Calculated results with some random noise added

| formula | space group | system | method | remark | result |
|---|---|---|---|---|---|
| monoclinic HfO2 | - | complex of a C_O substitution and a vacant O site | approximate HSE06 | C_O–v_O(+8) may not be converged; C_O–v_O(+6) may not be converged | depth of the +8/+6 level below the CBM 4.51 eV |
| wurtzite AlN | P63mc | Al monovacancy and the O-on-N substitution on neighbouring sites | approximate HSE06 | - | transition level below conduction band (-1/-2) 3.3 eV |
| zinc-blende AlAs | F-43m | Si_Al-V_As complex | approximate HSE06 | Si_Al–v_As can rearrange into a lower defect | 0/-1 level below the conduction band minimum 0.58 eV |
| 4H-SiC | - | complex of beryllium at a silicon site and germanium in place of one silicon atom | approximate HSE06 | Be_Si–Ge_Si(+1) may not be converged; at or just beyond a band edge in HSE06 | transition level below conduction band (+1/0) 3.32 eV |
| wurtzite GaN | - | single Ca atom replacing Ga in the first coordination shell of substitutional Mn on the Ga site | approximate HSE06 | - | 0/-1 level below the conduction band minimum 1.17 eV |